a cubic VRh$_3$(100) contact on cubic CaSe(100) was studied in ML-r²SCAN+rVV10 with HSE06 band edges (remark: this method failed a lab check), where its n-SBH equals 0.54 eV.
Within ML-r2SCAN, Sr$_3$ZrSn$_2$S$_6$O$_3$ (Pbcn) is found to have a static k value of 14.4.
the TaSi$_3$–SiO$_2$ interface was studied in ML-r2SCAN (remark: a learned potential made the glass), where its work of separation with slabs frozen at the interface geometry equals 0.55 J/m².
Within ML-r²SCAN+rVV10, bilayer WCo2S4 (remark: this method failed a lab check) is found to have a separation work of 0.351 J/m².